# Estimates from a network trained on simulations for possibly hypothetical materials

At the ML-DFT-r2SCAN level, amorphous Zn0.4Ga0.26In0.2Sn0.14O1.37 (remark: a learned potential made the glass) shows an ε_s of 13.9.
At the ML-DFT-r2SCAN level, amorphous Hf42H27Mo25O6 at 2.348 g/cm³ (remark: a learned potential made the glass) shows an ε_s of 17.1.
According to ML-DFT-r2SCAN, amorphous Si0.41Ti0.38In0.21O1.9 (remark: a learned potential made the glass) has an ε_s of 11.5.
According to ML-DFT-r2SCAN, amorphous La0.66Si0.23Sr0.07Al0.04O1.58 (remark: a learned potential made the glass) has an ε_s of 19.3.